compound, symmetry, system, method, E_f [eV]
Mg2C, Fm-3m, "neutral Mg vacancy, Mg-rich", ML-r²SCAN, 2.19